# Estimates from a network trained on simulations (not calculations)

Calculations on glassy Al₀.₉₃Si₀.₀₇OxNy (N/(N+O) = 0.48) with ML-DFT-r2SCAN (remark: a learned potential made the glass) yield a static dielectric constant of 9.4.
With ML-DFT-r2SCAN, we obtain for glassy Hf₀.₆₄Ba₀.₃₆O₁.₆₄ (remark: a learned potential made the glass) a static dielectric constant of 16.0.
With ML-DFT-r2SCAN, we obtain for amorphous Ag43Ge41Ga10Si6 oxide (remark: a learned potential made the glass) a static dielectric constant of 11.3.
Calculations on glassy As₃₉Ge₂₇Sb₆Te₂₈ with ML-DFT-r2SCAN (remark: a learned potential made the glass) yield a static dielectric constant of 24.0.
Calculations on glassy Zr₀.₃₈La₀.₃₅Te₀.₁₅Hf₀.₁₂O₁.₈₂₅ with ML-DFT-r2SCAN (remark: a learned potential made the glass) yield a static dielectric constant of 21.8.
Calculations on amorphous Ti27Se73 with ML-DFT-r2SCAN (remark: a learned potential made the glass) yield a static dielectric constant of 18.2.
Calculations on glassy In₀.₅₄Ta₀.₃₄La₀.₁₂O₁.₈₄ with ML-DFT-r2SCAN (remark: a learned potential made the glass) yield a static dielectric constant of 18.8.
Calculations on glassy Te₀.₅₆Nb₀.₃₅Ti₀.₀₉O₂.₁₇₅ with ML-DFT-r2SCAN (remark: a learned potential made the glass) yield a static dielectric constant of 25.6.
With ML-DFT-r2SCAN, we obtain for glassy Al₀.₉₇Mg₀.₀₃OxNy (N/(N+O) = 0.1) (remark: a learned potential made the glass) a static dielectric constant of 8.7.
Calculations on glassy Si₀.₅₉Ca₀.₃₅Mg₀.₀₆O₁.₅₉ with ML-DFT-r2SCAN (remark: a learned potential made the glass) yield a static dielectric constant of 7.5.
Calculations on glassy Pb₀.₇₂Hf₀.₂₈O₁.₂₈ with ML-DFT-r2SCAN (remark: a learned potential made the glass) yield a static dielectric constant of 20.9.
Calculations on glassy Hf₀.₅₆Sr₀.₃₂Si₀.₁₂O₁.₆₈ with ML-DFT-r2SCAN (remark: a learned potential made the glass) yield a static dielectric constant of 14.3.
Calculations on glassy Ti₀.₈₇Sr₀.₁₃O₁.₈₇ with ML-DFT-r2SCAN (remark: a learned potential made the glass) yield a static dielectric constant of 28.4.
Calculations on glassy Ta₀.₅₃La₀.₂₉Sr₀.₁₈O₁.₉₄ with ML-DFT-r2SCAN (remark: a learned potential made the glass) yield a static dielectric constant of 18.2.
Calculations on glassy Ta₀.₇₅Sr₀.₁₇Mg₀.₀₈O₂.₁₂₅ with ML-DFT-r2SCAN (remark: a learned potential made the glass) yield a static dielectric constant of 17.2.
Calculations on amorphous Si67B22Al11 oxide with ML-DFT-r2SCAN (remark: a learned potential made the glass) yield a static dielectric constant of 3.90.